Estimated by a model fitted to DFT

formula, symmetry, system, functional, result
monoclinic HfO2, -, complex of a Ba_Hf substitution and substitutional sodium on the hafnium sublattice, ML-estimated HSE06, binding energy (positive if they attract) (Ba_Hf(0) + Na_Hf(0) → Ba_Hf–Na_Hf(0)) 1.99 eV
4H-SiC, P63mc, B on Si's site next to interstitial Be, ML-estimated HSE06, binding energy (positive if they attract) (between neutral defects) 3.38 eV